| Crystal | Symmetry | Case | Functional | Remark | Result |
|---|---|---|---|---|---|
| alpha-Ge₃N₄ | - | B atom occupying a Ge lattice site | an ML model of the study of a defect (r²SCAN, against HSE06's band edges) | further charges may be stable | defect formation energy at mid-gap under the most favorable growth conditions 1.67 eV |
| Ni₅Zn₃Al₂ | C2/m | Al_Ni + Ni_Al antisite pair, charge: 0 | ML-DFT-r2SCAN | - | defect formation energy E_form of a closely spaced antisite pair 0.87 eV |
| Sb | R3̄m | dilute-limit S incorporation | ML-r²SCAN+rVV10 | - | solution energy relative to the elemental solute 0.23 eV |
| Pb (110) on BaSnO₃ (110) | - | - | ML-r²SCAN+rVV10 with HSE06 band edges | this method failed a lab check | n-type Schottky barrier height -0.39 eV |
| Ir (111) deposited on YPO₄ (100) (zircon type) | - | - | ML-r²SCAN+rVV10 | this method failed a lab check | interfacial cleavage energy 0.84 J m⁻² |
| Ca₂In₂S₅ | P3̄m1 | - | ML-DFT-r2SCAN | - | electron effective mass m* 0.236 m₀ |
| BaGa₄P₄S | P2₁3 | S antisite on the P site, at the allowed chemical potentials that minimize its formation energy | ML-r²SCAN with HSE06 band edges | further charges may be stable | formation energy with the Fermi level at midgap 0.45 eV |
| NdRu₄Si₂ | Cmmm | (131) surface plane | ML-DFT-r2SCAN | - | E_vac − EF 4.25 eV |
| interface of InP₀.₂₅As₀.₇₅ with In₀.₅Al₀.₂₅Ga₀.₂₅As₀.₃₁₂₅P₀.₆₈₇₅, (001) orientation, at the in-plane lattice constant of InP | - | - | ML-HSE06 + spin-orbit coupling | this method failed a lab check | conduction band lineup (In₀.₅Al₀.₂₅Ga₀.₂₅As₀.₃₁₂₅P₀.₆₈₇₅ measured from InAs₀.₇₅P₀.₂₅) 0.61 eV |
| WCd₂Se₄ bilayer | - | - | ML-r²SCAN+rVV10 | this method failed a lab check | reversible work of separation per unit interface area 0.325 J m⁻² |
| Cr (100) on ErNiSb (100) | - | - | ML-r²SCAN+rVV10 with HSE06 band edges | this method failed a lab check; 4f levels left out | n-type Schottky barrier height 0.24 eV |
| Ra₂Pb₃O₈ | C2/m | (401̄) surface plane, from the bulk band edges | ML-DFT-HSE06 | - | IP 6.50 eV |
| BiCuS₂ | P1̄ | - | ML-r²SCAN and r²SCAN+rVV10 | - | static dielectric constant ε0 31.8 |
| Zn | I4/mmm | (110) surface plane | ML-DFT-r2SCAN | - | E_vac − EF 4.31 eV |
| SnTe₂ | C2/c | - | ML-r²SCAN+rVV10 | - | formation energy per atom -0.11 eV/atom |
| Ni (001) deposited on Al-terminated Nb₂AlC (0001) (211 MAX type) | - | - | ML-r²SCAN+rVV10 | this method failed a lab check | interfacial cleavage energy 4.70 J m⁻² |
| CaCdS₂ | Pna2₁ | - | ML-DFT-r2SCAN | - | optical dielectric constant calculated with r2SCAN 4.30 |
| Tm₁₀Al₃Sb₃ | P6̄2m | (101̄2) surface plane | ML-r²SCAN+rVV10 | - | E_vac − EF 3.59 eV |
| Sb (011̄5) on MgO (100) | - | - | ML-r²SCAN+rVV10 with HSE06 band edges | this method failed a lab check | n-type Schottky barrier height 4.44 eV |
| In₂SiTe | I4̄2d | vacancy on the Si sublattice | ML-r²SCAN+rVV10 with HSE06 band edges | further charges may be stable | charge-state transition level (0/-) referenced to the VBM 0.58 eV |
| Fe–W–Ta–B metallic glass (34 at.% Fe, 18 at.% W, 17 at.% Ta and 31 at.% B) | - | - | ML-DFT-r2SCAN | a learned potential made the glass; the modulus is about 15% above a fully relaxed glass's | elastic modulus (E) 226 GPa |
| NiAl (110)–monolayer BiOBr interface | - | - | ML-r²SCAN+rVV10 with HSE06 band edges | this method failed a lab check | n-type Schottky barrier height -0.13 eV |
| RhInSb₂ | Cmce | In_Rh + Rh_In antisite pair, charge: 0 | ML-DFT-r2SCAN | - | defect formation energy E_form of a closely spaced antisite pair 2.07 eV |
| In0.5625Al0.25Ga0.1875As/In0.375Ga0.625As on InAs(110) | - | - | ML-HSE06 + spin-orbit coupling | this method failed a lab check | valence band lineup (In₀.₅₆₂₅Al₀.₂₅Ga₀.₁₈₇₅As measured from In₀.₃₇₅Ga₀.₆₂₅As) -0.19 eV |
| PbBr₂ (001) on a GaSb (111)B substrate, lattice match 3 | - | - | ML-r²SCAN+rVV10 | this method failed a lab check | work of separation (WoS) 0.40 J m⁻² |
| ScAl2Zn2O9 | P21/c | - | ML-DFT-r2SCAN | - | ε_inf 4.00 |
| a-In–Te–S (8 at.% In, 80 at.% Te and 12 at.% S) | - | - | ML-r²SCAN+rVV10 | a learned potential made the glass | dens. 5.52 g/cc |
| Zn₁₃Y₂Ti₁₆O₄₈ | R3m | - | ML-DFT-r2SCAN | without LO-TO splitting | highest Γ-point phonon frequency 790 1/cm |
| InAl₂TiO₆ | P1̄ | - | ML-r²SCAN+U and HSE06 | - | static dielectric constant ε0 11.9 |
| Fm-3m ScSe(100) on P42/mnm MgSb2O6(101) | - | - | ML-r²SCAN+rVV10 with HSE06 band edges | this method failed a lab check | n-type Schottky barrier height -0.15 eV |
| bilayer TaNi2Se3 | - | - | ML-r²SCAN+rVV10 | this method failed a lab check | reversible work of separation per unit interface area 0.343 J m⁻² |
| β-Al0.5Ga1.5O3/β-Al0.25In0.25Ga1.5O3 on β-Al1.25In0.25Ga0.5O3(001) | - | - | an ML model of a dielectric-dependent hybrid + spin-orbit coupling | this method failed a lab check | valence band lineup (β-Al₀.₅Ga₁.₅O₃ measured from β-Al₀.₂₅In₀.₂₅Ga₁.₅O₃) -0.02 eV |